Q: What does ML-r2SCAN+U+rVV10 and r2SCAN+U give for triclinic RbO2 (P-1)?
A: The vibrational frequency with the highest IR intensity is 456 cm^-1.

Q: What does ML-DFT (r2SCAN) give for triclinic C18H14N4 (P-1)?
A: The vibrational frequency with the highest IR intensity is 1772 cm^-1.

Q: What does ML-DFT (r2SCAN) give for monoclinic WHgCa2O6 (P2_1/c)?
A: The vibrational frequency with the highest IR intensity is 414 cm^-1.

Task: estimate the ML-r2SCAN+U and HSE06 result for triclinic SnMnBiBaO6 (P1).
Answer: vibrational frequency with the highest IR intensity 363 cm^-1

Task: estimate the ML-r2SCAN+U and HSE06 result for Ca3YCr2N8 (P1).
Answer: vibrational frequency with the highest IR intensity 845 cm^-1

Task: estimate the ML-r2SCAN+rVV10 and r2SCAN result for orthorhombic BiLaSe3 (Pnma).
Answer: vibrational frequency with the highest IR intensity 102 cm^-1

Q: What does ML-r2SCAN+rVV10 and r2SCAN give for rhombohedral RaNa4Sb2 (R-3m)?
A: The vibrational frequency with the highest IR intensity is 127 cm^-1.

Task: estimate the ML-DFT (r2SCAN) result for cubic OsCa2H6 (Fm-3m).
Answer: vibrational frequency with the highest IR intensity 1769 cm^-1

Q: What does ML-DFT (r2SCAN) give for tetragonal Ga3LuO6 (I4_1/acd)?
A: The vibrational frequency with the highest IR intensity is 437 cm^-1.

Task: estimate the ML-DFT (r2SCAN) result for Pd2SiS4 (P4/nmm).
Answer: vibrational frequency with the highest IR intensity 520 cm^-1

Q: What does ML-DFT (r2SCAN) give for Al2SiO5 (C2/c)?
A: The vibrational frequency with the highest IR intensity is 756 cm^-1.

Task: estimate the ML-DFT (r2SCAN) result for tetragonal La2Si3O3N4 (P-42_1m).
Answer: vibrational frequency with the highest IR intensity 850 cm^-1

Q: What does ML-r2SCAN+rVV10 and r2SCAN give for orthorhombic ordered Mg0.25Cd0.75Te (Amm2)?
A: The vibrational frequency with the highest IR intensity is 234 cm^-1.

Q: What does ML-r2SCAN+U and HSE06 give for rhombohedral RhFeMg3O6 (R-3c)?
A: The vibrational frequency with the highest IR intensity is 467 cm^-1.

Q: What does ML-DFT (r2SCAN) give for orthorhombic Cs3NO4 (Pnma)?
A: The vibrational frequency with the highest IR intensity is 1142 cm^-1.

Task: estimate the ML-DFT (r2SCAN) result for orthorhombic Ga2CaS4 (Fddd).
Answer: vibrational frequency with the highest IR intensity 289 cm^-1

Q: What does ML-DFT (r2SCAN) give for tetragonal Ti3Sc2Na2O10 (I4/mmm)?
A: The vibrational frequency with the highest IR intensity is 222 cm^-1.

Q: What does ML-DFT (r2SCAN) give for monoclinic CaBaK2H12N6 (P2_1/c)?
A: The vibrational frequency with the highest IR intensity is 527 cm^-1.

Task: estimate the ML-DFT (r2SCAN) result for orthorhombic Pb2O4Sn (P2_12_12_1).
Answer: vibrational frequency with the highest IR intensity 371 cm^-1

Q: What does ML-DFT (r2SCAN) give for BaMgTe2 (P42/nmc)?
A: The vibrational frequency with the highest IR intensity is 202 cm^-1.

Task: estimate the ML-DFT (r2SCAN) result for monoclinic As2Te2S (P2_1/c).
Answer: vibrational frequency with the highest IR intensity 244 cm^-1

Q: What does ML-r2SCAN+rVV10 and r2SCAN give for cubic ordered In0.875Ga0.125P (F-43m)?
A: The vibrational frequency with the highest IR intensity is 303 cm^-1.

Task: estimate the ML-r2SCAN+U and HSE06 result for rhombohedral BaNiSe2O8 (R-3).
Answer: vibrational frequency with the highest IR intensity 850 cm^-1

Task: estimate the ML-PBEsol+U result for monoclinic RuGd2O5 (P2_1/c).
Answer: vibrational frequency with the highest IR intensity 462 cm^-1